Provenance: each value below was estimated by a machine-learned model emulating the named method, and none was calculated or measured. Some random noise has been added.

The table lists the ML-r2SCAN+rVV10 impurity-modified work of separation for the Al(001)/Al2O3(0001) (corundum type) interface after the addition of 5.1e14 atoms/cm² of Cr (remark: this method failed a lab check: a work of adhesion's change between two substrates) as 1.3 J/m2.
The ML-HSE06 hybrid DFT number for the binding energy (positive if they attract) (between neutral defects) of In-site Zn complexed with vanadium at an interstitial site in zinc-blende InP (F-43m, No. 216) is 1.6 eV.
The ML-HSE06 hybrid DFT E_bind for neutral defects (energy cost of separating the pair) for the (Be_Si + C_i) complex in zinc-blende SiGe (alloy with ordered site occupancy) is about 1.43 eV.
The ML-HSE06 hybrid DFT data give the binding energy (positive if they attract) (between neutral defects) for a vacancy of W next to F on S's site in 2H-WS2 (P63/mmc) as 1.52 eV.
Density functional theory with ML-r2SCAN meta-GGA puts the separation energy per unit area (after relaxation, impurity kept on the side that minimizes the energy) for Sn(100)/rock salt-type VC(001) with a sheet density of 1.3e15 B atoms per cm² between film and substrate (remark: not checked against measurements) at about 0.9 J/m2.
For one Mn atom adsorbed on the sheet immediately neighbouring the S adatom in WS2 monolayer, the ML-HSE06 hybrid DFT defect-pair binding energy (all species neutral, positive for attraction) is 3.85 eV.
For reference, the ML-HSE06 hybrid DFT total complex binding energy (summed formation energies of the neutral constituents minus that of the neutral cluster) for the vacancy-dopant cluster Sn2Mg2V in diamond cubic Si (Fd-3m) is 5.64 eV.
Here the binding energy of the complex (isolated defects minus complex) for neutral defects for Hf_W–Sc_i in 2H-WSe2 (P63/mmc, hexagonal) is given by ML-HSE06 hybrid DFT as 1.9 eV.
The table lists the ML-r2SCAN meta-GGA relaxed separation energy per unit area for Sb(0001) on rock salt-type KCl(001) with Al at 5.1 atoms per nm² where the two meet (remark: not checked against measurements) as 0.2 J/m2.
ML-HSE06 hybrid DFT predicts the binding energy (positive if they attract) (between neutral defects) for the complex formed by bromine on a lattice site and fluorine on a lattice site in carbon (Fd$\bar{3}$m, cubic) to be 6.5 eV.
ML-HSE06 hybrid DFT pairing energy for neutral defects (isolated defects minus complex) for a defect pair of Sc at an interstitial site and a Mn-on-Si substitution (Sc<sub>i</sub>–Mn<sub>Si</sub>) in zinc-blende Si<sub>0.5</sub>Ge<sub>0.5</sub> (F-43m, chemically ordered alloy): about 2.2 eV.
This section concerns a complex of a zinc monovacancy and interstitial tantalum in wurtzite ZnO (No. 186), whose E_b (> 0 is attractive) for neutral defects in ML-HSE06 hybrid DFT is 7.9 eV.
Result for a vacancy decorated with two Te and two Sn on adjacent substitutional sites in diamond cubic Si (Fd-3m), ML-HSE06 hybrid DFT level, total binding energy (neutral cluster relative to all its separate neutral parts, positive if bound): about 7.29 eV.
